orthorhombic Be₂OS [Pna2₁, no. 33], (320) surface plane | ML-r2SCAN+rVV10 | ionization potential (IP) 6.72 eV
Ca2PbN2 [P-1] | ML-HSE06 hybrid DFT | predicted Eg 0.61 eV
monoclinic Rb₅Ba₃Ta₃Bi₃O₂₆ [C2, no. 5] | ML-r2SCAN meta-GGA | G-modulus 36.0 GPa
tetragonal Y₆HfTiAs₈ (yttrium hafnium titanium arsenide) [P4/mmm, no. 123] | ML-r2SCAN meta-GGA | G-modulus 60 GPa
trigonal hafnium disulfide (0001) with a tetragonal hafnium dihydride (112) overlayer | ML-r2SCAN+rVV10 (remark: this method failed a lab check) | separation work 1.30 J m⁻²
tetragonal Ba-Rh-Al compound Ba₆Rh₂Al [P4/nmm, no. 129] | ML-r2SCAN+rVV10 | ΔEf -0.18 eV/atom
gallium arsenide/Ge₁₋ₓSnₓ (x = 0.09375), coherently strained to (001)-oriented GaP | ML-HSE06 + SOC (remark: this method failed a lab check) | valence-band edge of the first layer above that of the second layer -0.83 eV
amorphous SiO₂/HfO₂ interface modified by an oxide layer of 75 at.% Ta and 25 at.% Ba on a cation basis | ML-r2SCAN meta-GGA (remark: a learned potential made the glass; this method failed a lab check; the HfO2 is largely crystalline) | Vt shift -0.550 V
chromium(110) in contact with zircon-structured hafnium silicate (100) | ML-r2SCAN+rVV10 with HSE06 band edges | n-type SBH 2.50 eV
monoclinic Fe₂AuRhGe₂ (iron gold rhodium germanide) [C2, no. 5] | ML-r2SCAN meta-GGA | predicted Eg 0.00 eV
α-Ga₂O₃(0001) contacted by TaIr₃ | ML-r2SCAN with HSE06 band edges (remark: this method failed a lab check) | n-type SBH 0.86 eV
Rb3Ac2ScSe6 [C2/m] | ML-r2SCAN+rVV10 | hole eff. mass 1.12 m_e
Ag2HgGeS4 [I-4], interstitial H | an ML model of the study of a defect (r2SCAN, against HSE06's band edges) (remark: further charges may be stable) | defect formation energy for a midgap Fermi level, minimized over the allowed atomic chemical potentials 0.79 eV
amorphous (HfO₂)₀.₆₀₁(Nb₂O₅)₀.₁₇₅(La₂O₃)₀.₁₇₅(Y₂O₃)₀.₀₄₉ | ML-r2SCAN with HSE06's shift (remark: a learned potential made the glass; this method failed a lab check) | predicted Tauc-plot optical bandgap 4.59 eV
Np4PuS10 [I4/m] | ML-r2SCAN meta-GGA | hole eff. mass 2.52 m_e
Pb3FeSn12As16 [R3m], (02-21) surface | ML-r2SCAN+rVV10 | specific surface energy 0.64 J m⁻²
amorphous Ge15Si45Te40 | ML-r2SCAN+rVV10 (remark: a learned potential made the glass) | E 39.6 GPa
Ba4Sb2Te [I-42d], (211) surface | ML-r2SCAN+rVV10 | specific surface energy 0.65 J m⁻²
body-centered cubic Ta, Sc in dilute solid solution | ML-r2SCAN meta-GGA | heat of solution with respect to the pure elemental solute 0.85 eV
crystalline ZnRu/alumina stack, with 4.5 interfacial O atoms per nm² | ML-r2SCAN meta-GGA (remark: a learned potential made the glass) | unrelaxed work of separation 2.06 J m⁻²
trigonal SrMg₂(AsO₄)₂ [P3̄, no. 147] | ML-PBE0 | predicted Eg 6.58 eV
hexagonal Sr₃MgSb₂O₉ [P6₃/mmc, no. 194], (101̄2) surface plane, from the bulk band edges | ML-r2SCAN meta-GGA | ionization potential (IP) 6.38 eV
bismuth(0001) in contact with lithium niobate-structured lithium tantalate (101̄0) | ML-r2SCAN+rVV10 with HSE06 band edges | n-type SBH 1.58 eV
orthorhombic Sm-Mg-Ga compound SmMgGa₂ [Pbcm, no. 57], (011) surface plane | ML-r2SCAN+rVV10 | electron work function 3.56 eV